- MoS2 (space group P63/mmc), Br on S's site, in the growth that favours it most: ML-r2SCAN+rVV10 with HSE06 band edges (remark: further charges may be stable) defect formation energy at mid-gap 1.35 eV
- tetragonal Mg2HgCdSe4 (magnesium mercury cadmium selenide) (space group I-42m), Zn_Cd, in the growth environment that most promotes this defect: ML-r2SCAN with HSE06 band edges (remark: further charges may be stable) defect formation energy at mid-gap 0.03 eV
- monoclinic BeP2 (beryllium phosphide) (space group C2/c), Ge_P, in the growth environment that most promotes this defect: ML-r2SCAN with HSE06 band edges (remark: further charges may be stable) defect formation energy at mid-gap 1.20 eV
- YGaSi2B2O10 (space group C2), Ag on Si's site, in the growth that favours it most: ML-r2SCAN with HSE06 band edges (remark: further charges may be stable) defect formation energy at mid-gap 3.55 eV
- cubic InAl3As4 (indium aluminum arsenide) (space group P-43m), Hg_As: an ML model of the study of a defect (r2SCAN, against HSE06's band edges, with one trapped carrier's self-interaction removed) (remark: further charges may be stable) defect formation energy (DFE) with EF at the center of the band gap, under defect-favoring growth conditions 2.56 eV
- orthorhombic Ba5Te4O (space group Immm), V_O, in the growth environment that most promotes this defect: ML-r2SCAN+rVV10 with HSE06 band edges (remark: further charges may be stable) defect formation energy at mid-gap -0.96 eV
- ZnTe (space group F-43m), N on Te's site, in the growth that favours it most: ML-r2SCAN+rVV10 with HSE06 band edges (remark: further charges may be stable) defect formation energy at mid-gap 1.61 eV
- PbTiO3 (space group I4/m), Li on Pb's site, in the growth that favours it most: ML-r2SCAN with HSE06 band edges (remark: further charges may be stable) defect formation energy at mid-gap 0.68 eV